Machine-learning estimates for possibly hypothetical materials (not simulated directly):

ML-r²SCAN predicts that PtHf on amorphous SiO2 (remark: a learned potential made the glass) has a W$_{sep}$ (unrelaxed) of 2.10 J m⁻².